Estimates from a network trained on simulations for materials that may not exist (not first-principles results)

Ba2BiVSe6 (Cmc21) by ML-r²SCAN => hole mass (along c) 1.33 m_e
KNaSrPtF8 (P4_2nm) by ML-r²SCAN => hole mass (along c) 17.8 m_e
Cs2GeHCl3 (I4mm) by ML-r²SCAN+rVV10 => hole mass (along c) 3.2 m_e
GaSc3SiSe8 (R3m) by ML-r²SCAN => hole mass (along c) 3.3 m_e
Li2BaGeSe4 (I-42m) by ML-r²SCAN => hole mass (along c) 1.16 m_e
Li2CuTlF8 (C2/m) by ML-r²SCAN => hole mass (along c) 6.8 m_e
KGaW2O8 (P-3m1) by ML-r²SCAN => hole mass (along c) 5.2 m_e
BaLi2WAu2O6 (P2_1) by ML-r²SCAN => hole mass (along c) 1.73 m_e
Sr3MgMnFe3O10 (Cc) by ML-r²SCAN+U => hole mass (along c) 1.75 m_e
ZnAl2As2Te (Pmn2_1) by ML-r²SCAN+rVV10 => hole mass (along c) 1.17 m_e
Cs2CuHgF8 (C2/m) by ML-r²SCAN => hole mass (along c) 12.8 m_e
BaSnF4 (Amm2) by ML-r²SCAN => hole mass (along c) 2.55 m_e
CdGe2I6 (R-3) by ML-r²SCAN+rVV10 => hole mass (along c) 2.78 m_e
MgSb4 (C222_1) by ML-r²SCAN => hole mass (along c) 0.39 m_e
Sr8Ti5Re3O24 (P-1) by ML-r²SCAN+U+rVV10 => hole mass (along c) 2.67 m_e
Tl2CaCdF6 (P4/mmm) by ML-r²SCAN => hole mass (along c) 2.26 m_e